Properties predicted by machine learning for known or invented materials (not first-principles results)

[ML-r²SCAN] orthorhombic Tl4 Zn5 [Immm]: lightness in the CIE L*a*b* color space = 91.0